{"compound": "Zn₃PO₈", "space_group": "R3̄m", "method": "ML-r2SCAN+U+rVV10", "density of states effective mass of holes [m0]": 6}
{"compound": "Be₆VB₁₃N₁₈", "space_group": "P6̄m2", "method": "ML-r2SCAN shifted to the HSE06 gap", "589 nm birefringence": 0.3}
{"compound": "K₂In₂SnPb₂S₈", "space_group": "P2₁/m", "method": "ML-r2SCAN+rVV10", "energy of the next conduction band above the lowest one [eV]": 0.2}
{"compound": "Mo₉Ni₇P₆", "space_group": "P1̄", "method": "ML-r2SCAN", "visible light transmittance of a 10 nm film [%]": 18}
{"compound": "Cu₂Ga₃Al", "space_group": "P4̄m2", "method": "ML-r2SCAN", "unsigned degree of spin polarisation at E_F [%]": 5}
{"compound": "CaSc₃Zr₂N₆", "space_group": "C2/m", "method": "ML-r2SCAN", "ρλ along the worst axis [×10⁻¹⁶ Ω m²]": 27}
{"compound": "Zr₃Si", "space_group": "P6₃/mcm", "method": "ML-r2SCAN", "ρ [g/cm^3]": 6.1}
{"compound": "Ta₄PtC₂As", "space_group": "P6̄m2", "method": "ML-r2SCAN", "lightness (L*)": 78}
{"compound": "CaNiSi₂O₆ clinopyroxene", "method": "ML-r2SCAN+U", "mean-field ordering temperature [K]": 22}
{"compound": "Be₄NbVN₆", "space_group": "P1", "method": "ML-r2SCAN shifted to the HSE06 gap", "predicted absorption onset relative to the band gap [eV]": 0.34}
{"compound": "W₄ReAlSi₄", "space_group": "P4/nmm", "method": "ML-r2SCAN", "imaginary part of the interband dielectric function at 0.5 eV": 28}
{"compound": "Al₂CuNiTe₂", "space_group": "I4̄m2", "method": "ML-r2SCAN", "reflectivity at 650 nm [%]": 34}
{"compound": "lithium monoarsenide", "space_group": "P6₃/mmc", "method": "ML-r2SCAN", "imaginary part of the interband dielectric function at 1.5 eV": 2.9}
{"compound": "S4H9N", "space_group": "P21/c", "method": "ML-r2SCAN+rVV10 shifted to the HSE06 gap", "double refraction at long wavelengths": 0.14}
{"compound": "R-3m CuAlO2(01-12) on Fm-3m SrS(100)", "method": "ML-r2SCAN+rVV10 with HSE06 band edges", "ΔE_c (CuAlO₂ relative to SrS) [eV]": 0.1}
{"compound": "Pb₃O", "space_group": "R3̄c", "method": "ML-r2SCAN", "lightness (L*)": 76}